Surrogate-model predictions

At the estimated r2SCAN+rVV10 level, Fm-3m CaS(100) on I-4 ZnAl2Se4(001) shows a separation work of 0.8 J m⁻².
According to estimated r2SCAN+rVV10, Au(111) (Fm3̄m) on top of RuAl(110) (Pm3̄m) has a separation work of 3.1 J m⁻².
According to estimated r2SCAN+rVV10, PbTiO₃(100) (Pm3̄m) on top of PbSe(100) (Fm3̄m) has a separation work of 0.6 J m⁻².
According to estimated r2SCAN+rVV10, P4/mbm V3B2(110) on P-3m1 SrMg2Sb2(0001) (remark: this method failed a lab check: work of separation) has a separation work of 2.1 J m⁻².
According to estimated r2SCAN+rVV10, CaSnO₃(0001) (R3̄) on top of K₃As(0001) (P6₃/mmc) has a separation work of 1.3 J m⁻².
According to estimated r2SCAN+rVV10, La(111) bonded to AlF₃(112̄0) (remark: this method failed a lab check: a work of adhesion's change between two substrates) has an ideal work of separation (W_sep) of 0.8 J m⁻².
According to estimated r2SCAN+rVV10, Pm-3m TiRu(110) on Cmcm SrSn(001) has a separation work of 2 J m⁻².
At the estimated r2SCAN+rVV10 level, FePd(101) (P4/mmm) on top of AgInS₂(101) (I4̄2d) (remark: this method failed a lab check: work of separation) shows a separation work of 1.8 J m⁻².
At the estimated r2SCAN+rVV10 level, Pm-3m LaCd(110) on Fd-3m La2Zr2O7(110) (remark: this method failed a lab check: work of separation) shows a separation work of 1.2 J m⁻².
At the estimated r2SCAN+rVV10 level, Im-3m V(100) on Fd-3m ZnCr2O4(100) (remark: this method failed a lab check: work of separation) shows a separation work of 3.7 J m⁻².
At the estimated r2SCAN+rVV10 level, Mo(110) on MoN(10−10) (δ-MoN structure) (remark: this method has passed no lab check, and failed one on pairs that react) shows an ideal work of separation (W_sep) of 4 J m⁻².
At the estimated r2SCAN+rVV10 level, Sr(001) on KBr(110) (rock salt structure) (remark: this method failed a lab check: a work of adhesion's change between two substrates) shows an ideal work of separation (W_sep) of 0.3 J m⁻².
According to estimated r2SCAN+rVV10, MoP(101̄1) (P6̄m2) on top of CaSO₄(100) (Cmcm) (remark: this method failed a lab check: work of separation) has a separation work of 0.7 J m⁻².
According to estimated r2SCAN+rVV10, YPt₃(111) (Pm3̄m) on top of Ti₃O(0001) (P3̄1c) has a separation work of 5.1 J m⁻².
At the estimated r2SCAN+rVV10 level, P63/mcm Zr5Al3C(10-10) on Pm-3m YB6(110) shows a separation work of 3.4 J m⁻².
According to estimated r2SCAN+rVV10, C2/m MgV2O6(001) on P42/nmc ZrO2(101) has a separation work of 1.4 J m⁻².
At the estimated r2SCAN+rVV10 level, TiGa₃(001) (I4/mmm) on top of Nb₃Pt(111) (Pm3̄n) shows a separation work of 3.6 J m⁻².
At the estimated r2SCAN+rVV10 level, Sr₂NBr(0001) (R3̄m) on top of SrCaGe(001) (Pnma) shows a separation work of 0.4 J m⁻².
At the estimated r2SCAN+rVV10 level, P63/mmc Mg(0001) on Fd-3m MgCu2(110) shows a separation work of 2.1 J m⁻².
At the estimated r2SCAN+rVV10 level, BaSnF₆(101̄0) (R3̄) on top of ZnSiN₂(010) (Pna2₁) shows a separation work of 1.6 J m⁻².
At the estimated r2SCAN+rVV10 level, LaRh₂(111) (Fd3̄m) on top of ZrTe₂(0001) (P3̄m1) shows a separation work of 1.6 J m⁻².
At the estimated r2SCAN+rVV10 level, ScNi₂(111) (Fd3̄m) on top of NbO(110) (Pm3̄m) shows a separation work of 2.3 J m⁻².
At the estimated r2SCAN+rVV10 level, ThIr₅(101̄0) (P6/mmm) on top of TiC(100) (Fm3̄m) shows a separation work of 3.2 J m⁻².
According to estimated r2SCAN+rVV10, Ru(0001) (P6₃/mmc) on top of Cs₂ZrCl₆(111) (Fm3̄m) (remark: this method failed a lab check: work of separation) has a separation work of 0.5 J m⁻².
According to estimated r2SCAN+rVV10, Al₃Sc(111) bonded to BaO-terminated BaTiO₃(001) (remark: this method failed a lab check: a work of adhesion's change between two substrates) has an ideal work of separation (W_sep) of 0.7 J m⁻².
According to estimated r2SCAN+rVV10, Tl(0001) on In2O3(0001) (corundum structure) (remark: this method failed a lab check: a work of adhesion's change between two substrates) has an ideal work of separation (W_sep) of 1.1 J m⁻².
At the estimated r2SCAN+rVV10 level, R-3c NdAlO3(10-14) on P2/c InTaO4(110) shows a separation work of 2.1 J m⁻².
At the estimated r2SCAN+rVV10 level, Sc(0001) on Ni2B(101) (CuAl2 structure) (remark: this method has passed no lab check, and failed one on pairs that react) shows an ideal work of separation (W_sep) of 4.5 J m⁻².
According to estimated r2SCAN+rVV10, ZrTe(101̄1) (P6̄m2) on top of Ga(111) (Cmce) has a separation work of 2 J m⁻².
At the estimated r2SCAN+rVV10 level, RuO₂(110) (P4₂/mnm) on top of V(100) (Im3̄m) shows a separation work of 6.1 J m⁻².
At the estimated r2SCAN+rVV10 level, Sr₂NI(0001) (R3̄m) on top of HgF₂(111) (Fm3̄m) shows a separation work of 0.3 J m⁻².
According to estimated r2SCAN+rVV10, CuPN₂(110) (I4̄2d) on top of CuAlS₂(101) (I4̄2d) has a separation work of 1.2 J m⁻².